compound; functional; remark; hole barrier from the first layer into the second [eV]
GaAs/In0.875Al0.125As on InP(001); ML-HSE06 with spin–orbit coupling; this method failed a lab check; 0.12
ZnO/Al0.4375Ga0.5625N on ZnO(0001); ML-HSE06 with spin–orbit coupling; this method failed a lab check; 0.26
Al0.25Ga0.75N/In0.0625Al0.9375N heterojunction on GaN(0001); ML-HSE06 with spin–orbit coupling; this method failed a lab check; 0.34
In0.875Ga0.125As/In0.3125Al0.6875As0.5625Sb0.4375 heterojunction on InP(001); ML-HSE06 with spin–orbit coupling; this method failed a lab check; -0.08
GaAs0.8125P0.1875/Ge0.96875Sn0.03125 heterojunction on Ge(110); ML-HSE06 with spin–orbit coupling; this method failed a lab check; -0.72
In0.25Al0.75As0.125P0.875/ZnS0.125Se0.8125Te0.0625 on GaAs(001); ML-HSE06 with spin–orbit coupling; this method failed a lab check; 0.10
MgSe0.6875Te0.3125/Cd0.25Mg0.75Se0.25Te0.75 heterojunction on CdSe0.0625Te0.9375(110); ML-HSE06 with spin–orbit coupling; this method failed a lab check; -0.32
Si0.40625Ge0.59375/Si0.96875Ge0.03125 heterojunction on Si0.09375Ge0.90625(001); ML-HSE06 with spin–orbit coupling; this method failed a lab check; 0.27
Si0.875Ge0.125/Si0.03125Ge0.96875 heterojunction on Ge(110); ML-HSE06 with spin–orbit coupling; this method failed a lab check; -0.48
In0.0625Ga0.9375As/Si0.5Ge0.5 on GaAs(110); ML-HSE06 with spin–orbit coupling; this method failed a lab check; -0.20
In0.25Ga0.75As0.4375P0.5625/In0.5Al0.125Ga0.375P heterojunction on InAs(110); ML-HSE06 with spin–orbit coupling; this method failed a lab check; 0.26
AlAs/CdSe heterojunction on InP(001); ML-HSE06 with spin–orbit coupling; this method failed a lab check; 0.43
AlAs0.5625Sb0.4375/MgS0.5625Te0.4375 heterojunction on InP(001); ML-HSE06 with spin–orbit coupling; this method failed a lab check; 1.07
GaAs/MgSe heterojunction on Al0.875Ga0.125P(001); ML-HSE06 with spin–orbit coupling; this method failed a lab check; 1.80
MgS/GaAs0.3125P0.6875 heterojunction on GaAs(001); ML-HSE06 with spin–orbit coupling; this method failed a lab check; -2.26
Hg0.0625Zn0.6875Cd0.25Se/Al0.9375Ga0.0625As heterojunction on GaAs(001); ML-HSE06 with spin–orbit coupling; this method failed a lab check; -0.29
GaAs0.75P0.25/In0.0625Ga0.9375As0.875P0.125 heterojunction on AlAs(001); ML-HSE06 with spin–orbit coupling; this method failed a lab check; -0.02
CdS0.5625Te0.4375/In0.8125Al0.1875As0.9375P0.0625 heterojunction on GaSb(110); ML-HSE06 with spin–orbit coupling; this method failed a lab check; -0.46
In0.3125Ga0.6875As0.25Sb0.75/Al0.1875Ga0.8125As0.75Sb0.25 heterojunction on InP(001); ML-HSE06 with spin–orbit coupling; this method failed a lab check; 0.54
AlAs/AlAs0.8125Sb0.1875 heterojunction on GaAs0.8125Sb0.1875(110); ML-HSE06 with spin–orbit coupling; this method failed a lab check; -0.29
In0.6875Al0.3125As0.25Sb0.75/InAs heterojunction on InAs(001); ML-HSE06 with spin–orbit coupling; this method failed a lab check; 0.54
GaN/Mg0.1875Zn0.8125O heterojunction on GaN(0001); ML-HSE06 with spin–orbit coupling; this method failed a lab check; 0.06
Zn0.8125Cd0.1875S0.625Te0.375/GaAs0.8125P0.1875 heterojunction on ZnSe(001); ML-HSE06 with spin–orbit coupling; this method failed a lab check; -0.34
In0.625Ga0.375As0.5625P0.4375/InAs on Cd0.0625Mg0.9375Se(110); ML-HSE06 with spin–orbit coupling; this method failed a lab check; -0.25